Values estimated by a neural network for real and hypothetical materials:

When the (100) surface of Ru<sub>5</sub>ZnCr<sub>6</sub> [Immm, #71] is calculated with ML-RPBE, the E<sub>ad</sub> of O using RPBE is -1.18 eV. We ran ML-r²SCAN with HSE06's shift on SiAlBO<sub>x</sub> glass (Si:Al:B = 70:24:6) (remark: a learned potential made the glass; this method failed a lab check) and found that its predicted optical gap E<sub>opt</sub> from Tauc extrapolation is 6.91 eV. When the (010) surface of TlBi<sub>3</sub>Se<sub>2</sub>I<sub>6</sub> [C2, #5] is calculated with ML-r²SCAN+rVV10, the surface energy σ is 0.23 J/m². When the cubic LiBr(100)/cubic CdS(100) interface, lattice match 2 is calculated with ML-r²SCAN+rVV10 with HSE06 band edges, the E<sub>v</sub>(LiBr) - E<sub>v</sub>(CdS) is -1.08 eV. We ran ML-DFT-r2SCAN on a neutral Ta vacancy in LaTa4B4 [P42/nmc] (Ta-rich) and found that its defect formation enthalpy ΔH<sub>f</sub> is 3.56 eV. When Mn<sub>14</sub>BiVO<sub>16</sub> [P4/mmm, #123] is calculated with ML-r²SCAN+U, the conduction-band effective mass is 0.42 m_e. When a tetragonal TaMoN(001)/tetragonal Y<sub>2</sub>Ge<sub>2</sub>O<sub>7</sub>(101) Schottky contact is calculated with ML-r²SCAN+rVV10 with HSE06 band edges (remark: this method failed a lab check), the Φ<sub>Bn</sub> is 1.06 eV. We ran ML-r²SCAN+rVV10 on bilayer GeP2S6 (remark: this method failed a lab check) and found that its work of adhesion (W<sub>ad</sub>) is 0.259 J/m². We ran ML-r²SCAN+rVV10 on Na4Ga5Si2As7 [R3m] and found that its heat of formation is -0.43 eV/atom. When Rb3CuAu3F14 [P-1] is calculated with ML-DFT-r2SCAN, the electronic part of the relative permittivity (ε<sub>el</sub>) is 2.55. We ran ML-DFT-r2SCAN on MnPt<sub>2</sub>Au [I-43m, #217] and found that its plasma frequency is 4.70 eV. We ran ML-r²SCAN+rVV10 on the (101) surface of CuPSe<sub>3</sub> [P4<sub>2</sub>/mnm, #136] and found that its VBM depth below vacuum is 5.19 eV. We ran ML-DFT-r2SCAN on a neutral Ti-site vacancy in Ca<sub>10</sub>TiIn<sub>3</sub>Pd<sub>2</sub> [Pmmm, #47] (under titanium-rich conditions) and found that its defect formation enthalpy ΔH<sub>f</sub> is 0.31 eV. When Nb-Zr-Al-B-O-N glass (cation ratio Nb:Zr:Al:B = 45:36:10:9, N/(N+O) = 0.24) is calculated with ML-DFT-r2SCAN (remark: a learned potential made the glass), the ε(0) is 23.8. We ran ML-r²SCAN with hybrid band edges on the amorphous Al<sub>0.8</sub>Si<sub>0.2</sub>O<sub>0.97</sub>N<sub>0.42</sub>/GaN interface (remark: a learned potential made the glass; this method failed a lab check) and found that its electron barrier height is 2.40 eV. When KSbH<sub>2</sub>Cl<sub>4</sub>F<sub>4</sub> [P6<sub>3</sub>mc, #186] is calculated with ML-r²SCAN+rVV10, the conduction-band effective mass is 1.10 m_e. When Mg4AlZnAg2SbTe7 [P-1] is calculated with ML-DFT-HSE06, the electronic part of the relative permittivity (ε<sub>el</sub>) is 6.89. When the (221) surface of CaGd3N4 [Pm-3m] is calculated with ML-RPBE, the E<sub>ad</sub> of H using RPBE is -1.36 eV. We ran ML-DFT-r2SCAN on Si-B-O-N glass (cation ratio Si:B = 80:20, N/(N+O) = 0.42) (remark: a learned potential made the glass) and found that its ε(0) is 5.29. We ran ML-r²SCAN+rVV10 on Rb<sub>4</sub>Y<sub>3</sub>ScS<sub>8</sub> [R-3m, #166] and found that its static dielectric constant ε<sub>0</sub> is 12.1. When C<sub>5</sub>H<sub>4</sub>BrNO [Pna2<sub>1</sub>, #33] is calculated with ML-r²SCAN and r²SCAN+rVV10, the electronic part of the relative permittivity (ε<sub>el</sub>) is 3.04. We ran an ML model of a learned potential on amorphous Si8Se92 and found that its density ρ is 3.83 g/cc. We ran ML-DFT-r2SCAN on Na<sub>4</sub>WSe<sub>4</sub>S [Pna2<sub>1</sub>, #33] and found that its conduction-band effective mass is 1.92 m_e. When Sc5MoSi2 [I4/mmm] is calculated with ML-DFT-r2SCAN, the heat of formation is -0.39 eV/atom. When the V impurity in Ni at T = 800 K is calculated with ML-DFT-r2SCAN, the intergranular segregation free energy is -0.18 eV. We ran ML-DFT-r2SCAN on the (10-13) surface of SrCuSn [P6<sub>3</sub>/mmc, #194] and found that its surface energy σ is 0.75 J/m². We ran ML-DFT-r2SCAN on the (110) surface of HfPt [P4/nmm] and found that its WF is 4.15 eV. We ran ML-r²SCAN+rVV10 on amorphous Zn50In28Sn13Ga9 oxide (remark: a learned potential made the glass) and found that its density ρ is 6.17 g/cc. We ran ML-DFT-r2SCAN on SrNd<sub>2</sub>MnS<sub>5</sub> [P-1, #2] (calculated at 300 K) and found that its phonon thermal conductivity of the isotopically pure crystal is 1.12 W/m-K. We ran ML-r²SCAN+rVV10 with HSE06 band edges on an orthorhombic AuSn<sub>4</sub>(010)/cubic InSb(110) Schottky contact (remark: this method failed a lab check) and found that its Φ<sub>Bn</sub> is -0.08 eV. We ran ML-DFT-PBEsol on La3HoCu4Ge4 [P6_3mc] and found that its room-temperature resistivity is 73 micro-ohm cm. We ran ML-DFT-r2SCAN on amorphous Al62Ta31Si7 oxide (remark: a learned potential made the glass) and found that its predicted energy gap including band tails is 3.87 eV.